CaP2Si in No. 87; ML-r2SCAN meta-GGA; reflectance R (hν < Eg) 0.23
Ba6NP3 in No. 148; ML-HSE06 hybrid DFT; reflectance R (hν < Eg) 0.19
RbSn(HCO2)3 in No. 156; ML-HSE06 hybrid DFT; reflectance R (hν < Eg) 0.056
ClF2O2Rb in No. 29; ML-HSE06 hybrid DFT; reflectance R (hν < Eg) 0.038
Ba3Gd2In2O12Pb3 in No. 12; ML-r2SCAN+U and HSE06; reflectance R (hν < Eg) 0.13
CdCu2SiTe4 in No. 121; ML-HSE06 hybrid DFT; reflectance R (hν < Eg) 0.25
AgBaGdO3 in No. 11; ML-r2SCAN meta-GGA; reflectance R (hν < Eg) 0.12
CsCaBr3 in Pnma; ML-r2SCAN and r2SCAN+rVV10; reflectance R (hν < Eg) 0.068
Al2MgO3Te in No. 1; ML-HSE06 hybrid DFT; reflectance R (hν < Eg) 0.11
Bi3Cl3Cr2O2 in No. 39; ML-HSE06 hybrid DFT; reflectance R (hν < Eg) 0.22
C3Ca3Te in No. 42; ML-r2SCAN meta-GGA; reflectance R (hν < Eg) 0.18
Sr2LaSbO6 in R-3; ML-r2SCAN meta-GGA; reflectance R (hν < Eg) 0.10
AgS2Y in No. 113; ML-HSE06 hybrid DFT; reflectance R (hν < Eg) 0.19
Pb3MnO6S2 in P3m1; ML-HSE06 hybrid DFT; reflectance R (hν < Eg) 0.17
F5GaPb in No. 87; ML-HSE06 hybrid DFT; reflectance R (hν < Eg) 0.055
InScO2S in Pm; ML-r2SCAN meta-GGA; reflectance R (hν < Eg) 0.15
Cr4Hf3O10 in No. 64; ML-HSE06 hybrid DFT; reflectance R (hν < Eg) 0.14
Bi2O10Pd2S in No. 15; ML-HSE06 hybrid DFT; reflectance R (hν < Eg) 0.16
Bi2FHgO3 in No. 11; ML-HSE06 hybrid DFT; reflectance R (hν < Eg) 0.16
CsKTe3 in No. 148; ML-HSE06 hybrid DFT; reflectance R (hν < Eg) 0.19
AgCr2O6 in No. 2; ML-HSE06 hybrid DFT; reflectance R (hν < Eg) 0.14
BaMgP2Sr in No. 36; ML-HSE06 hybrid DFT; reflectance R (hν < Eg) 0.20
ordered Cd0.5Mg0.5O in No. 122; ML-HSE06 hybrid DFT; reflectance R (hν < Eg) 0.09
Li2Se in No. 225; ML-r2SCAN meta-GGA; reflectance R (hν < Eg) 0.11